Estimates, from a fitted model

For each compound: ML-estimated band-gap energy [eV]; ML-estimated melting temperature [K]; ML-estimated linear thermal expansion coefficient [ppm/°C]
SnZr0.3Ti0.7Se3 = 0.68 1125 13.7
Eu3Sc2Ag6Br3O18 = 2.42 1146 15.0
Zr0.0412Li0.9888Se2 (P-3m1) = 1.45 795 25.5
CaNb2V2O11 (R-3m) = 2.25 1572 5.3
Hg3SbSe4I = 2.03 805 21.8
KY0.2Sc0.8S2O6 = 5.47 1060 18.0
Ce2SiSO4 = 2.84 2206 8.8
BaCa2Br2O2 (I4/mmm, No. 139) = 5.41 1486 19.9
NO2ScSe = 3.40 1116 13.0
Tb(GaS2)3 = 2.73 1345 10.5
DyCuAs5O7 = 2.40 1100 11.9
Rb2AgAsS4 (P-1, No. 2) = 2.15 830 27.1
Sr2GdInTe5 = 1.39 1319 14.2
KC2OBr3 = 2.94 428 34.4
BrCl (P2_1/c, No. 14) = 2.52 218 49.1
KYZnSe3 = 2.54 1391 19.3
Cs2Sn0.98Te0.02Cl6 = 4.28 817 40.1
K2Sb8Te3 = 0.82 753 22.9
CuIn5P8 = 0.90 1174 9.7
SrBa2Si2S2O13 = 7.46 1446 13.7
Al1.72Fe0.28O3 = 3.68 1949 6.4
Tl2Mn0.7Zn0.3S2O14H12 (P2_1/c, No. 14) = 3.97 571 23.9
Cs5HgBiPd6Se11 = 1.16 1032 23.8
Nd2CCl2 = 0.53 1446 15.6
Hg0.934Ca1.95Mg0.05PdS4.11 = 1.49 1304 14.5
KBi3Se5 = 0.48 998 19.7
KAl0.2Te1.8O6 = 1.94 1238 10.4
Sb1.2Bi0.8O3 = 2.93 1018 12.1
Fe0.02Zn0.98O = 3.33 2076 4.4
K0.7Na0.3InO2 = 3.84 1741 15.1
ZnCo1.2Fe2.8NiO8 = 1.68 1636 9.1
Cs0.4Rb0.6Ta3Se2O12 = 3.93 1356 9.9